Estimated by a model fitted to DFT

V3B4(110) (Immm)/NbO(100) (Pm-3m) junction; ML-estimated r2SCAN+rVV10; work of separation per unit area 5.04 J m⁻²
GeTe(110) (Fm-3m)/MgF2(110) (P42/mnm) junction; ML-estimated r2SCAN+rVV10; work of separation per unit area 0.27 J m⁻²
VNi3(112) (I4/mmm)/BiO2(111) (C2/c) junction; ML-estimated r2SCAN+rVV10 (remark: this method failed a lab check: work of separation); work of separation per unit area 4.53 J m⁻²
film of Sb(0001) on CeO2(110); ML-estimated r2SCAN+rVV10 (remark: this method failed a lab check: a work of adhesion's change between two substrates); interface separation energy 0.4 J m⁻²
NiAl(111) (Pm-3m)/HfO2(101) (P42/nmc) junction; ML-estimated r2SCAN+rVV10 (remark: this method failed a lab check: work of separation); work of separation per unit area 1.53 J m⁻²
Nb3S4(10-10) (P63/m)/LaYO3(100) (Pnma) junction; ML-estimated r2SCAN+rVV10 (remark: this method failed a lab check: work of separation); work of separation per unit area 1.34 J m⁻²
ScAl3(110) (Pm-3m)/NdB6(111) (Pm-3m) junction; ML-estimated r2SCAN+rVV10; work of separation per unit area 1.77 J m⁻²
P6/mmm ZrB2(0001) on P4/mmm CuAu(101); ML-estimated r2SCAN+rVV10; work of separation per unit area 3.8 J m⁻²
VN(100) (Fm-3m)/Y2BiO2(001) (I4/mmm) junction; ML-estimated r2SCAN+rVV10; work of separation per unit area 2.05 J m⁻²
P63mc ZnS(0001)B on Fm-3m Mg2Ge(111); ML-estimated r2SCAN+rVV10; work of separation per unit area 0.64 J m⁻²
VB(010) (Cmcm)/BaNiO3(11-20) (P63/mmc) junction; ML-estimated r2SCAN+rVV10 (remark: this method failed a lab check: work of separation); work of separation per unit area 3.35 J m⁻²
Al(111) (Fm-3m)/Cu3Sn(100) (Pmmn) junction; ML-estimated r2SCAN+rVV10; work of separation per unit area 2.34 J m⁻²
NbAs2(10-1) (C2/m)/NbB2(0001) (P6/mmm) junction; ML-estimated r2SCAN+rVV10; work of separation per unit area 3.4 J m⁻²
YSe(100) (Fm-3m)/KNbO3(100) (Amm2) junction; ML-estimated r2SCAN+rVV10 (remark: this method failed a lab check: work of separation); work of separation per unit area 0.63 J m⁻²
film of Ag(111) on V-terminated V3Si(111); ML-estimated r2SCAN+rVV10 (remark: this method has passed no lab check, and failed one on pairs that react); interface separation energy 2.55 J m⁻²
Fm-3m MgO(100) on C2221 Y3TaO7(010); ML-estimated r2SCAN+rVV10; work of separation per unit area 0.49 J m⁻²
PtCoO2(01-12) (R-3m)/As2Se3(010) (P21/c) junction; ML-estimated r2SCAN+rVV10 (remark: this method failed a lab check: work of separation); work of separation per unit area 0.71 J m⁻²
MoSi2(101) (I4/mmm)/Y2GeO5(20-1) (C2/c) junction; ML-estimated r2SCAN+rVV10 (remark: this method failed a lab check: work of separation); work of separation per unit area 1.36 J m⁻²
Pd2Si(10-10) (P-62m)/HfO2(111) (Fm-3m) junction; ML-estimated r2SCAN+rVV10 (remark: this method failed a lab check: work of separation); work of separation per unit area 1.23 J m⁻²
TiAlN2(001) (P4/mmm) [rock salt (100)]/CuInTe2(001) (I-42d) junction; ML-estimated r2SCAN+rVV10 (remark: this method failed a lab check: work of separation); work of separation per unit area 1.26 J m⁻²
YAg(111) (Pm-3m)/Au(111) (Fm-3m) junction; ML-estimated r2SCAN+rVV10; work of separation per unit area 3.21 J m⁻²
film of Ca(111) on AlN(11−20); ML-estimated r2SCAN+rVV10 (remark: this method failed its lab check); interface separation energy 1.92 J m⁻²
Pt2Si(101) (I4/mmm)/Co(110) (Fm-3m) junction; ML-estimated r2SCAN+rVV10; work of separation per unit area 3.75 J m⁻²
film of Pd(001) on NiSi(111); ML-estimated r2SCAN+rVV10 (remark: this method has passed no lab check, and failed one on pairs that react); interface separation energy 4.1 J m⁻²